ML estimates for known or invented materials (not simulated directly):

compound  method  interface energy [J/m²]
ScGe on AlAs(001)  ML-r2SCAN  -0.02
gold/indium phosphide (110)  ML-r2SCAN  0.47